Surrogate-model predictions

At the ML-predicted HSE06 level, Ag on In's site next to Ga on In's site in bixbyite In2O3 [Ia-3] (remark: shallow levels aren't counted) shows a (0/−) charge transition level above the VBM of 1.19 eV.
At the ML-estimated HSE06 level, Cu on Zn's site next to Ta on Zn's site in wurtzite ZnO [P63mc] (remark: shallow levels aren't counted) shows a (2+/+) charge transition level above the VBM of 2.14 eV.